# Estimates from a network trained on simulations for materials that may not exist (not first-principles results)

ML-r2SCAN+rVV10 run on SrBi2SnTe6 in No. 146 (remark: without LO-TO splitting) finished: highest zone-center phonon = 160 cm-1
ML-DFT-r2SCAN run on Cu alloyed with Ba (T = 850 K) finished: free energy of segregation to grain boundaries = -2.26 eV
ML-DFT-r2SCAN run on Pt15SnSi8 in I-4m2 finished: predicted band gap = 0.00 eV
ML-DFT-r2SCAN run on a-Al0.46Ti0.33Y0.21O1.665 (remark: a learned potential made the glass) finished: formation energy = -3.23 eV/atom
ML-r2SCAN+rVV10 run on Ba3AlWN5 in No. 14 finished: shear modulus = 31.9 GPa
ML-DFT-r2SCAN run on Ge10MnBi5 in No. 97 finished: bulk modulus = 51.4 GPa
ML-DFT-r2SCAN run on amorphous Al44Si38Y18 oxide (remark: a learned potential made the glass) finished: predicted gap with tail states = 4.52 eV
ML-DFT-r2SCAN run on CuCd2CsS4 in No. 121 finished: bulk modulus = 41.6 GPa
ML-DFT-r2SCAN run on Ca3LaCo8P8 in P4/mmm finished: plasma frequency = 3.53 eV
ML-r2SCAN+rVV10 run on LaI2 homobilayer (remark: this method failed a lab check) finished: work of separation = 0.211 J/m²
ML-DFT-r2SCAN run on TiBeSi in No. 187 finished: plasma frequency = 2.16 eV
ML-r2SCAN+U run on Ba2Sr4Co3Ru3O18 in No. 12 finished: shear modulus = 80 GPa